1. (102) Mg5LaCa2 surface (No. 139): ML-r²SCAN surface energy γ 0.75 J/m^2
2. (120) GaB4Sb5 surface (No. 82): ML-r²SCAN surface energy γ 0.92 J/m^2